{"formula": "AuGa5Te8", "sg": "C2, #5", "case": "(210) surface, from the bulk band edges", "xc": "ML-r²SCAN+rVV10", "IP [eV]": 4.94}
{"formula": "NaCd2Zn2P3", "sg": "R-3m, #166", "case": "(0001) surface, from the bulk band edges", "xc": "ML-HSE06", "IP [eV]": 2.81}
{"formula": "CeSn3O8", "sg": "P-1, #2", "case": "(102) surface, from the bulk band edges", "xc": "ML-r2SCAN", "IP [eV]": 7.46}
{"formula": "Ba2Zr7O16", "sg": "R-3, #148", "case": "(0001) surface, from the bulk band edges", "xc": "ML-HSE06", "IP [eV]": 7.10}
{"formula": "K2Y2ZrSe6", "sg": "C2/m, #12", "case": "(111) surface, from the bulk band edges", "xc": "ML-HSE06", "IP [eV]": 5.30}
{"formula": "Na7Cd3Si3SbS14", "sg": "C2, #5", "case": "(110) surface, from the bulk band edges", "xc": "ML-HSE06", "IP [eV]": 5.37}
{"formula": "FrRa2Sn2F11", "sg": "I4/mmm", "case": "(103) surface, from the bulk band edges", "xc": "ML-HSE06", "IP [eV]": 6.36}
{"formula": "BiTe2", "sg": "C2/m, #12", "case": "(311) surface, from the bulk band edges", "xc": "ML-HSE06", "IP [eV]": 5.15}
{"formula": "Mn2Ge(P2O7)2", "sg": "C2/c, #15", "case": "(001) surface, from the bulk band edges", "xc": "ML-HSE06", "IP [eV]": 8.08}
{"formula": "AgPtGaO4", "sg": "Imma, #74", "case": "(101) surface, from the bulk band edges", "xc": "ML-r2SCAN", "IP [eV]": 5.21}
{"formula": "RaBeSiO4", "sg": "Cm, #8", "case": "(010) surface, from the bulk band edges", "xc": "ML-HSE06", "IP [eV]": 7.03}
{"formula": "FePO4", "sg": "P6422", "case": "(11-22) surface, from the bulk band edges", "xc": "ML-HSE06", "IP [eV]": 9.30}